- AlNi5Ag4 (P4/mmm): ML-DFT (r2SCAN) ε2 at 3 eV excluding the intraband (Drude) term 8.8
- FeInTe₂O₉ (R3c, No. 161): ML-r²SCAN shifted to the HSE06 gap Δn(589 nm) 0.031
- WZnCa₂O₆ (C2/m, No. 12), neutral vacant O site: ML-DFT (r2SCAN) vacancy-induced change in total magnetic moment 0.003 Bohr magnetons
- Al₂Ru₃GeSb₃ (C2, No. 5): ML-DFT (r2SCAN) ε2 at 3 eV excluding the intraband (Drude) term 18.3
- AlCuGa (Cmcm, No. 63): ML-DFT (r2SCAN) R at λ = 650 nm 63.1 %
- zinc silicon diphosphide (I4̄2d, No. 122): ML-HSEsol, of the electrons alone, at long wavelengths refractive index n 3.00
- MoSrF₆ (P1̄, No. 2): ML-r²SCAN+U ρ_calc 4.39 g/cm³
- Co₄₇Ni₄₀Ta₁₃ glass: ML-DFT (r2SCAN) (remark: a learned potential made the glass) mean nearest-neighbour bond distance 2.545 Å